In place of calculations or measurements, all entries below give a machine-learned model's estimate of what the named method would yield. Some random noise has been added.

Result for the (Pt_Si–Te_N) defect complex in β-Si3N4, surrogate HSE06 level, binding energy (positive if they attract) (between neutral defects): 6.2 eV.
Result for the silicon–nitrogen complex (Si_O–N_i) in rutile germanium dioxide (P42/mnm, tetragonal), surrogate HSE06 level, binding energy Eb (neutral defects, positive if bound): 6.5 eV.
In surrogate HSE06, the E_bind (neutral pair from neutral constituents, > 0 is attractive) associated with the Cl-Ti pair (Cl_N–Tiᵢ) in zincblende BN is about 0.28 eV.
Next is a pair made of tungsten at the indium position and a vacant indium site in CuAu-I ordered In<sub>0.5</sub>Ga<sub>0.5</sub>As (P-4m2, atomically ordered alloy), where surrogate HSE06 puts the binding energy (positive = bound) for neutral pair from neutral constituents at 0.6 eV.
The surrogate HSE06 value of the binding energy (energy released when two neutral defects form a neutral pair) for a single silicon atom replacing Te next to oxygen occupying one Mo site in MoTe2 monolayer is 2.14 eV.
The surrogate HSE06 number for the Eb (energy released on pairing) for neutral pair from neutral constituents of Pt on Hf's site next to Sb on Hf's site in HfZrO4 (Pc, an ordered alloy) is about 4.4 eV.
The short answer is that the surrogate HSE06 binding energy of the complex for neutral pair from neutral constituents (positive if bound) for the Mn–vacancy complex (Mnᵢ–V_B) in h-BN (P6₃/mmc) is 7.9 eV.
Surrogate HSE06 puts the binding energy (positive if they attract) (between neutral defects) for the Y<sub>Ga</sub>–Ta<sub>Ga</sub> pair in alpha-gallium mononitride at about 0.31 eV.
Checked the surrogate HSE06 binding energy E_b (neutral pair from neutral constituents, positive = bound) for a nearest-neighbor V_{O}–Ge_{Hf} pair in hafnon (HfO4Si) and got 1.4 eV.
Within the surrogate HSE06 approximation, the association energy (neutral pair from neutral constituents, positive means attraction) for the (Ta_Zr + Fe_i) complex in monoclinic ZrO2 takes the value 0.4 eV.
At the surrogate HSE06 level, the binding energy Eb (neutral defects, positive if bound) for the Au_i-Co_i complex in rutile tin dioxide is 0.9 eV.
The binding energy (neutral defects, positive means attraction) that surrogate HSE06 assigns to a carbon–nitrogen defect pair (C_Zr–N_i) in hafnium zirconate (Pc, ordered alloy structure) is 0.9 eV.
Q: What is the surrogate HSE06 binding energy of the complex for neutral pair from neutral constituents (positive = bound) for Sb on Si's site next to interstitial Al in beta-Si3N4 (P63/m)? A: 1.2 eV.
